Estimated by a model fitted to DFT

{"compound": "Fm-3m PbS(110) on Fm-3m Rb2Se(110)", "method": "ML-estimated r2SCAN+rVV10", "interface separation energy [J m-2]": 0.72}
{"compound": "Pd(001) on a ZnGa₂O₄(001) substrate", "method": "ML-estimated r2SCAN+rVV10", "remark": "this method failed a lab check: a work of adhesion's change between two substrates", "work of interfacial separation per unit area [J m-2]": 1.45}
{"compound": "MnSe(100) with a Bi₂Te₃(0001) overlayer", "method": "ML-estimated r2SCAN+rVV10", "interface separation energy [J m-2]": 0.39}
{"compound": "Im-3m Na(110) on P3121 IrGe4(0001)", "method": "ML-estimated r2SCAN+rVV10", "interface separation energy [J m-2]": 1.36}
{"compound": "Cmcm AgCuS(100) on R-3m MgAl2Se4(0001)", "method": "ML-estimated r2SCAN+rVV10", "interface separation energy [J m-2]": 0.25}
{"compound": "PtO₂(100) with a LaCrO₃(001) overlayer", "method": "ML-estimated r2SCAN+rVV10", "interface separation energy [J m-2]": 3.19}
{"compound": "P6/mmm TaB2(10-11) on Pm-3m Ni3Si(110)", "method": "ML-estimated r2SCAN+rVV10", "interface separation energy [J m-2]": 4.21}
{"compound": "Fm-3m TiN(100) on P4/mmm FePt(001)", "method": "ML-estimated r2SCAN+rVV10", "interface separation energy [J m-2]": 2.68}
{"compound": "ScNiBi(110) with a Ca₄As₂O(001) overlayer", "method": "ML-estimated r2SCAN+rVV10", "interface separation energy [J m-2]": 0.92}
{"compound": "Fm-3m HfN(100) on Im-3m Li(110)", "method": "ML-estimated r2SCAN+rVV10", "interface separation energy [J m-2]": 1.46}
{"compound": "GdAlO₃(001) with a cubic C(100) overlayer", "method": "ML-estimated r2SCAN+rVV10", "interface separation energy [J m-2]": 2.16}
{"compound": "Im-3m Nb(110) on I4/mmm TiAl3(001)", "method": "ML-estimated r2SCAN+rVV10", "interface separation energy [J m-2]": 3.97}